Properties predicted by machine learning (not first-principles results)

According to ML-r2SCAN, Ag1 Be3 Se4 (Pm3̄m) has an estimated band gap of 0.0 eV.
According to ML-r2SCAN, Na2 Pd1 S1 Te1 (Cm) has an estimated band gap of 0.8 eV.
At the ML-r2SCAN+rVV10 level, Ag1 N4 Nb2 Sc4 (P3̄m1) shows an estimated band gap of 0.0 eV.
At the ML-r2SCAN+rVV10 level, H4 Mg3 O1 (R3̄m) shows an estimated band gap of 4.5 eV.
At the ML-r2SCAN level, BiAlO4 (I41md) shows an estimated band gap of 0.2 eV.
According to ML-r2SCAN, Cu4Re5Sn3Rh6Au2 (Pm) has an estimated band gap of 0.0 eV.
At the ML-r2SCAN level, Ge5 Si45 Ti2 Zr27 (P1) shows an estimated band gap of 0.0 eV.
According to ML-r2SCAN+rVV10, Ge1 Ni1 Zr1 (Cmcm) has an estimated band gap of 0.0 eV.
According to ML-r2SCAN, Al1 N3 Zr6 (P2₁/m) has an estimated band gap of 0.0 eV.
At the ML-r2SCAN level, Gd1 Lu7 O12 (I2₁2₁2₁) shows an estimated band gap of 4.1 eV.
According to ML-r2SCAN, P3 S3 Sc8 Se1 (R3̄m) has an estimated band gap of 0.0 eV.
At the ML-r2SCAN level, BaAuIn2Ge (Cm) shows an estimated band gap of 0.0 eV.
According to ML-r2SCANh, As2 Ca1 O6 (R3) has an estimated band gap of 4.4 eV.
According to ML-TASK, Bi1 Cs1 O5 Si1 Sr1 (P1̄) has an estimated band gap of 5.0 eV.
At the ML-r2SCAN level, Rh1 Ru3 Sc3 (Pnma) shows an estimated band gap of 0.0 eV.
According to ML-r2SCAN+rVV10, Ga1 Ge2 La1 Sn1 Y2 (P3̄1m) has an estimated band gap of 0.0 eV.
According to ML-r2SCAN+D4, Ag5 Bi1 Se6 (R32) has an estimated band gap of 0.0 eV.
According to ML-r2SCAN, Au2 Fe12 Ga15 Ta4 (P4₃32) has an estimated band gap of 0.0 eV.
At the ML-r2SCAN level, NbSn21O15 (R-3m) shows an estimated band gap of 0.0 eV.
According to ML-r2SCAN+rVV10, Ca1 Mg1 P2 Sn2 (P3̄m1) has an estimated band gap of 0.0 eV.
At the ML-r2SCAN level, Ni4 Pt5 Zn1 (P4/mmm) shows an estimated band gap of 0.0 eV.
At the ML-r2SCAN level, Al1 Cr2 Pt1 (Immm) shows an estimated band gap of 0.0 eV.
At the ML-r2SCAN level, B2 C2 Cr1 Ti2 (P6̄m2) shows an estimated band gap of 0.0 eV.
According to ML-r2SCAN+rVV10, Sb4 Ti3 (I4̄3d) has an estimated band gap of 0.0 eV.
According to ML-r2SCAN, Al4 Ga4 Mg3 Zn2 (I4/mmm) has an estimated band gap of 0.0 eV.
According to ML-r2SCAN, Cu5 Mg1 W4 (P4/mmm) has an estimated band gap of 0.0 eV.
According to ML-r2SCAN+rVV10, Ba1 Cu2 Sb2 (P4/nmm) has an estimated band gap of 0.0 eV.
According to ML-r2SCAN, Al2 Ni3 Si1 (P6₃/mmc) has an estimated band gap of 0.0 eV.
At the ML-r2SCAN+U+rVV10 level, Br4 Ca1 K2 (P1̄) shows an estimated band gap of 4.9 eV.
According to ML-r2SCAN+rVV10, N6 Pb2 Zn5 Zr2 (I4/mmm) has an estimated band gap of 0.0 eV.
According to ML-r2SCAN+rVV10, Ag1 B1 Cu1 Ga1 S4 (P1̄) has an estimated band gap of 1.9 eV.
According to ML-r2SCAN, Hf3Sn2B3 (Imma) has an estimated band gap of 0.0 eV.